Crystal & Symmetry & Theory & Plasma frequency [eV] \\
\hline
Ca$_{5}$Mg$_{3}$Zn$_{6}$Ag$_{6}$ & R$\bar{3}$m & ML-r2SCAN & 4.5 \\
Zr2TiGa2 & P4/mbm & ML-r2SCAN & 2.1 \\
Y$_{8}$RuGa$_{2}$ & C2/m & ML-r2SCAN & 1.8 \\
Y2PtIr3Si4 & P-43m & ML-r2SCAN & 4.0 \\
ScCu$_{2}$Zn$_{5}$ & Immm & ML-r2SCAN & 5.9 \\
Ca$_{2}$MgZnGa$_{6}$Ir$_{3}$Rh$_{2}$ & Cmm2 & ML-r2SCAN & 3.5 \\
Ni3Ir2Mg2 & P4/mmm & ML-r2SCAN & 4.4 \\
Sr$_{3}$Ca$_{3}$Ga$_{6}$Pd$_{3}$Rh$_{4}$ & R$\bar{3}$m & ML-r2SCAN & 3.2 \\
In6NiS5 & C2/m & ML-r2SCAN & 1.4 \\
SrCaNi2P2 & P-3m1 & ML-r2SCAN & 4.6 \\
Sc$_{5}$Co$_{2}$PdIn$_{2}$ & P4/mbm & ML-r2SCAN & 2.5 \\
Zr$_{4}$Ti$_{2}$In$_{3}$C$_{3}$ & C2/c & ML-r2SCAN & 3.1 \\